R-3m KLaTe2(0001) with a R-3m Sb(0001) overlayer by ML-r²SCAN+rVV10 with HSE06 band edges (remark: this method failed a lab check) -> p-type barrier height 0.0 eV
LaPS4 (I41/acd, No. 142) by ML-r²SCAN+rVV10 and r²SCAN -> Fröhlich coupling constant α for holes 2.7
Ta2FeTe4 (P1, No. 1) by ML-r²SCAN+rVV10 -> elastic constant C13 22 GPa
Y3La5S8 (R-3m, No. 166) by ML-r2SCAN meta-GGA -> average sound velocity 3.2 km s⁻¹